Machine-learning estimates, not calculations

[ML-HSE06] argutite (GeO2), defect pair of a vanadium interstitial defect and a fluorine substitutional on oxygen: binding energy (positive if they attract) (F_O(+1) + vanadium_i(+3) → F_O–vanadium_i(+4)) = -0.97 eV